Note: every value here is a machine-learned estimate of the named method's result; none was calculated or measured. Some random noise has been added.

Next is C on Si's site next to Sb on Si's site in zinc-blende SiGe (F-43m, an ordered alloy), where ML-DFT-HSE06 puts the binding energy (positive if they attract) (between neutral defects) at about 0.73 eV.
The ML-DFT-HSE06 data give the binding energy (positive means attraction) for neutral defects for the Pd-Bi pair (Pd_i–Bi_O) in tetragonal tin monoxide as 0.9 eV.
Turning to Au at an interstitial site trapped by the Al4V complex in Si (elemental silicon), the ML-DFT-HSE06 neutral-interstitial binding energy amounts to 4.31 eV.
If ML-DFT-r2SCAN is used for a layer of Ta(110) on a substrate of Al$_2$O$_3$(11$\bar{2}$0) (corundum type) with S impurities at 2.8e14 cm⁻² sandwiched between them (remark: not checked against measurements), the resulting relaxed work of separation is 0.95 J/m^2.
For an interface holding 0.19 ML of B between Rh(111) and Hf-terminated orthorhombic perovskite-structured SrHfO$_3$(101) (remark: not checked against measurements), the interfacial work of separation (both surfaces relaxed, impurity retained by the one that binds it more strongly) at the ML-DFT-r2SCAN level of theory is 1.7 J/m^2.
For the separation energy per unit area (after relaxation, impurity kept on the side that minimizes the energy) of Cr(110) on A-type sesquioxide-structured La$_2$O$_3$(0001) with 0.56 ML of N where the two meet (remark: this method failed a lab check: a work of adhesion's change between two substrates), ML-r²SCAN+rVV10 yields about 1.34 J/m^2.
ML-DFT-HSE06 puts the complex binding energy (isolated defects minus complex) for neutral defects for the Li–H complex (Li_i–H_O) in baddeleyite (zirconia) at 2.2 eV.
The best-site segregation energy (interface minus semiconductor interior) for an interface between Mo$_3$Ga and Si(001) containing the Ti interstitial (remark: an idealized interface), according to ML-DFT-r2SCAN, is -3.11 eV.
The value we adopt for the ML-DFT-r2SCAN separation energy per unit area (after relaxation, impurity kept on the side that minimizes the energy) of Sr(111)/ζ-Fe2N-structured V$_2$C(111) with O at 12.0 atoms per nm² between film and substrate (remark: not checked against measurements) is about 2.1 J/m^2.
Using ML-r²SCAN+rVV10, we find that the impurity-modified work of separation for an overlayer of Pd(111) on rhombohedral MoB2-structured MoB$_2$(10$\bar{1}$4) with 1.0e15 F atoms per square centimetre at the buried interface (remark: this method has passed no lab check, and failed one on pairs that react) is about 0.90 J/m^2.
Going by ML-DFT-HSE06, the binding energy (neutral pair from neutral constituents, positive if bound) for a Ga–Ba defect pair (Ga_Ge–Ba_Ge) in zinc-blende Si0.5Ge0.5 (alloy in an ordered configuration) should be 0.6 eV.
The ML-DFT-HSE06 data give the E_b (isolated defects minus complex) for neutral defects for the complex formed by a single vacancy and interstitial cobalt in Si (elemental silicon) as about 3.6 eV.
ML-DFT-HSE06 predicts the E_bind (neutral pair from neutral constituents, positive means attraction) for an In–O defect pair (In_Ga–O_i) in beta-Ga2O3 (C2/m) to be about -0.1 eV.
ML-r²SCAN+rVV10 | the Ru(0001)/C-terminated ζ-Fe2N-structured W$_2$C(110) interface after the addition of 2.5e14 Cl atoms per square centimetre (remark: this method has passed no lab check, and failed one on pairs that react) | work of adhesion (energy per area to part the interface into relaxed surfaces, leaving the impurity where the energy is lower) | 1.8 J/m^2
The ML-DFT-HSE06 number for the overall cluster binding energy (all species neutral, positive when more stable than the fully separated parts) of a monovacancy with one Sb and two B substituted in its first shell in α-Ge is about 1.7 eV.
As for a substitutional Sn atom at the buried interface of PdGe-covered Si(001) (remark: an idealized interface), the interface segregation energy (lowest-energy interface site minus semiconductor bulk site) with ML-DFT-r2SCAN comes out at -0.6 eV.
ML-DFT-HSE06 predicts the interstitial-to-cluster binding energy for the complex formed when one F atom in an interstitial position joins the N4V cluster in α-germanium (remark: all defects neutral) to be 1.3 eV.
